Throughout this document, values are a machine-learned model's estimates of what the named functional would produce, not calculations or measurements. Some random noise has been added.

For an extra Li atom between lattice sites at the Si(001) face beneath a layer of amorphous Y0.8Al0.2O1.5 (remark: an idealized interface; a learned potential made the glass), we find the ML-r2SCAN solute segregation energy (energy with the dopant at its preferred interface site less that with it in the semiconductor) to be -1.59 eV.
The table lists the ML-r2SCAN best-site segregation energy (interface minus semiconductor interior) for a single F interstitial at an interface site in the Nb/Ge(001) stack (remark: an idealized interface) as -1.15 eV.
Our ML-r2SCAN estimate of the energy of segregation (dopant at the optimal interface site minus dopant in the semiconductor) for an interstitial B atom at the Si(001) face beneath a layer of PdGe (remark: an idealized interface) is about -2.73 eV.
When an extra Pt atom between lattice sites at the NiSi (MnP type)/SiGe(110) interface (remark: an idealized interface) is treated with ML-r2SCAN, the dopant segregation energy (best interface site relative to the semiconductor interior, negative if the interface is preferred) is -2.9 eV.
For the best-site segregation energy (interface minus semiconductor interior) for an interstitial Cu atom at the HfMo2 (relaxed from COD 1522747)/Si(110) interface (remark: an idealized interface), the ML-r2SCAN value is -2.3 eV.
